- Sc₆UN₈ (100) in Fm3̄m: ML-r²SCAN γ_surf 1.17 J m⁻²
- CdAl2O4 in P4122, (001) surface, from the bulk band edges: ML-r2SCAN+U VBM depth below vacuum 6.15 eV
- amorphous Si₂₆.₇La₇.₄Al₇O₂₆.₅N₃₂.₄: ML-r2SCAN+rVV10 (remark: a learned potential made the glass) density 3.75 g cm⁻³
- Th(GeO3)(OH)2 in P21: ML-r2SCAN+rVV10 bulk modulus 99 GPa
- Mg₃Ga₂Se₆ (110) in C2: ML-r²SCAN γ_surf 0.47 J m⁻²
- BaNa4ZnRe2O12 in P4/mmm: ML-HSE estimated energy band gap 1.32 eV
- bilayer MoLi2Se4: ML-r2SCAN+rVV10 (remark: this method failed a lab check) separation work 0.233 J m⁻²
- Pt3In3Bi4 in P4/m, (100) surface: ML-r²SCAN γ_surf 0.54 J m⁻²
- CsDyCdTe₃ (010) in Cmcm: ML-r2SCAN+rVV10 (remark: 4f levels left out) VBM depth below vacuum 2.89 eV
- amorphous Si₂₁.₁Al₁₁.₄Zr₃.₂O₆₁N₃.₂: ML-r2SCAN with HSE06's shift (remark: a learned potential made the glass; this method failed a lab check) estimated Tauc gap energy ET 5.46 eV
- In in I4/mmm, dilute Se solute: ML-r²SCAN enthalpy of solution from the pure element -0.08 eV
- Zn5OS4 in P-4m2: ML-HSE estimated energy band gap 2.54 eV
- amorphous Ti₂₁.₉La₁₀.₈Ta₂.₁O₆₅.₂: ML-r²SCAN (remark: a learned potential made the glass) static k value 27.0
- Sc₂Pd₅Bi₃ in Pma2: ML-r2SCAN+rVV10 shear elastic modulus 27.7 GPa
- Sc3NiAl2 in P4/mmm: ML-GGA-PBEsol room-temperature resistivity 25.7 μΩ cm
- Sr₂MgMoO₆ in C2/m: ML-r²SCAN conduction-band effective mass 1.35 m₀
- Sr₅Bi₂OS in P4/mmm: ML-r2SCAN+rVV10 hole eff. mass 0.316 m₀
- amorphous Hf₂₁.₆La₉.₁Si₄.₂O₆₅.₂: ML-r²SCAN (remark: a learned potential made the glass) static k value 18.5
- Ga4TeS7 in P63mc: ML-r2SCAN+rVV10 estimated energy band gap 0.94 eV
- SrPdCu₄ in F4̄3m: ML-r²SCAN shear elastic modulus 33.2 GPa
- LaCu₅Si in P3, neutral vacancy on the Cu sublattice (V_Cu), Cu-rich chemical potentials: ML-r²SCAN energy of formation 0.53 eV
- Bi$_{2}$Te$_{3}$ in R-3m, substitutional iridium on the bismuth site, in the growth that favours it most: ML-r2SCAN+rVV10 with HSE06 band edges (remark: further charges may be stable) formation energy for EF in the middle of the band gap 1.08 eV
- Sn₂MoO₆ in Cc: ML-r2SCAN+U bulk modulus 205 GPa
- Rh2AuGa4 in Cm: ML-r²SCAN estimated energy band gap 0.00 eV
- Cd₃Ga on an a-ZrO₂ substrate, interfacial oxygen 7 nm⁻²: ML-r²SCAN (remark: a learned potential made the glass; this method failed a lab check) WF_eff 4.78 eV
- amorphous Si61Mo23Al16 oxide: ML-r2SCAN+rVV10 (remark: a learned potential made the glass) density 2.92 g cm⁻³
- Y₄Co₃S (011̄5) in R3̄m: ML-r²SCAN WF 3.07 eV
- amorphous Si53Y47 oxynitride with 29% N: ML-r²SCAN (remark: a learned potential made the glass) estimated band gap including tail states 3.58 eV
- Bi₃SbSe₃ in P2₁/m, neutral vacancy on the Se sublattice (V_Se), Se-rich chemical potentials: ML-r2SCAN+rVV10 energy of formation 1.57 eV
- I4/mmm NbPd3(101) on I-42d CuBSe2(110): ML-r2SCAN+rVV10 with HSE06 band edges (remark: this method failed a lab check) n-type barrier height 1.43 eV
- Cu₃Au(111)/In₂O₃(112̄0) (corundum structure) interface: ML-r2SCAN+rVV10 with HSE06 band edges n-type barrier height -0.33 eV
- Au(001)/RuO₂(110) (rutile structure) interface: ML-r2SCAN+rVV10 (remark: this method failed a lab check) work of interfacial separation per unit area 1.34 J m⁻²